At the ML-r2SCAN level, a dilute La dopant in fcc platinum shows a dissolution energy from the elemental solute of -2.5 eV.

At the ML-r2SCAN+rVV10 level, Tl (0001) in contact with YOF (0001) (remark: this method failed a lab check) shows a separation work of 0.3 J/m^2.